Source of all values: a machine-learned model estimating the named method's output, not calculations or measurements. Some random noise has been added.

For an interstitial Cu atom added to the vacancy-dopant cluster Mg2V in diamond cubic Si (Fd-3m), the ML-predicted HSE06 incremental binding energy (separate cluster and interstitial minus the combined complex, all neutral) is 1.5 eV.
For the HfMo2/silicon (110) heterointerface hosting F at an interstitial site (remark: an idealized interface), we find the ML-predicted r2SCAN dopant segregation energy to be about -1.49 eV.
The predicted segregation energy (energy change on moving the dopant from inside the semiconductor to its most stable interface site) for an interstitial Pd atom placed at the zirconium disilicide (C49)-on-SiGe (001) interface (remark: an idealized interface), using ML-predicted r2SCAN, is -1.7 eV.
The work of separation for iron (110) bonded to bixbyite-structured scandium oxide (110) with 4.4e14 atoms/cm² of Mg in between (remark: this method failed a lab check: a work of adhesion's change between two substrates), according to ML-predicted r2SCAN+rVV10, is 1.8 J/m^2.
Entry for nickel monoaluminide (110) on tungsten carbide-structured molybdenum monocarbide (10-10) with 13.6 atoms of N per square nanometre where the two meet (remark: this method has passed no lab check, and failed one on pairs that react): ML-predicted r2SCAN+rVV10 impurity-modified work of separation = 2.7 J/m^2.
At the ML-predicted HSE06 level, the complex binding energy (isolated defects minus complex) for neutral defects for a nearest-neighbor Ta<sub>Ge</sub>–Mn<sub>i</sub> pair in zinc-blende SiGe (ordered alloy structure) is about 1.3 eV.
